Machine-learning estimates for materials that may not exist.

We ran ML-r2SCAN+rVV10 with HSE06 band edges on HfO<sub>2</sub> (110) [Fm-3m] contacted by PdCoO<sub>2</sub> (01-12) [R-3m], lattice match 2 (remark: this method failed a lab check) and found that its φ<sub>Bn</sub> is 2.99 eV. When C2H10I2N4OS2 in P2/c is calculated with ML-r2SCAN+rVV10, the estimated VBM–CBM gap is 3.12 eV.